To the reader: each result here is what a machine-learned model estimates the named functional would give, not a calculation or measurement. Some random noise has been added.

In the estimated r2SCAN description of an interstitial Zn atom in the interfacial region of ZrSi2/SiGe(001) (remark: an idealized interface), the dopant segregation energy (best interface site relative to the semiconductor interior, negative if the interface is preferred) is about -2.2 eV.
At the estimated r2SCAN level, the relaxed work of separation (cost per unit area of detaching the film, with the impurity on the more favourable face) for the Nb(110)/HfN(110) (rock salt structure) boundary decorated with a sheet density of 4.6e14 P atoms per cm² (remark: not checked against measurements) is 2.4 J/m².
Q: What is the estimated r2SCAN film-substrate work of separation (including relaxation, with the impurity remaining on the surface where it is more stable) for the W(110)/ZrN(001) (rock salt structure) junction incorporating F at 4.8 atoms per nm² (remark: not checked against measurements)? A: 0.6 J/m2.
For Pd(001) on corundum-type Al2O3(11-20) with 0.89 ML of Cl between them (remark: not checked against measurements), estimated r2SCAN gives the film-substrate work of separation (including relaxation, with the impurity remaining on the surface where it is more stable) as 0.3 J/m2.
For Sc(0001) deposited over an amount of C equivalent to 0.33 ML on VB(111) (CrB structure) (remark: this method has passed no lab check, and failed one on pairs that react), the relaxed work of separation (cost per unit area of detaching the film, with the impurity on the more favourable face) at the estimated r2SCAN+rVV10 level of theory is about 3.4 J/m².
In this work, the best-site segregation energy (interface minus semiconductor interior) for the Pd interstitial at the plane of contact between Rh2Si (Co2Si type) and Si(110) (remark: an idealized interface) at the estimated r2SCAN level is -1.2 eV.
Checked the estimated r2SCAN bulk-to-interface transfer energy (dopant energy at the best interface site minus that in the semiconductor) for TiC (rock salt) on Si(111) with substitutional Sn at the interface (remark: an idealized interface) and got -1.06 eV.
At the estimated HSE06 level, the incremental interstitial binding energy for the complex formed when interstitial Ru joins the Mg3V complex in Si (Fd-3m) (remark: all defects neutral) is 1.9 eV.
Entry for the 1NN complex of vanadium occupying one Ti site with Si occupying one O site in anatase TiO2 (remark: all defects neutral): estimated HSE06 pair binding energy = 1.9 eV.
